Estimated by a model fitted to DFT

{"formula": "BN", "sg": "F-43m", "case": "substitutional sulfur impurity at the nitrogen site complexed with lithium at an interstitial site", "xc": "estimated HSE06", "association energy (> 0 is attractive) for Fermi level at the valence band maximum [eV]": -0.92}
{"formula": "zincite (OZn)", "case": "substitutional lithium impurity at the zinc site complexed with a substitutional zirconium impurity at the zinc site", "xc": "ML-estimated HSE06", "association energy (> 0 is attractive) for Li_Zn (q = -1) + Zr_Zn (q = +2) -> (Li_Zn-Zr_Zn) (q = +1) [eV]": 1.11}